Machine-learning estimates, not calculations

ML-estimated r2SCAN+rVV10 run on Ce(001)/TiN(001) stack (remark: this method has passed no lab check, and failed one on pairs that react) finished: W_sep = 2.2 J/m²
ML-estimated r2SCAN+rVV10 run on YbIn(110) grown on ZrC(100) finished: W_sep = 1.9 J/m²
ML-estimated r2SCAN+rVV10 run on TaAs(001) grown on TaMoN(001) finished: W_sep = 3 J/m²
ML-estimated r2SCAN+rVV10 run on I4/mmm Pt2Si(112) on P63/mmc LaSeF(10-12) (remark: this method failed a lab check: work of separation) finished: W_sep = 1.2 J/m²